Estimates for ideal, clean interfaces

We ran surrogate r2SCAN+rVV10 on Pt(110)/PtTe2(0001) and found that its work of separation is 2.12 J/m².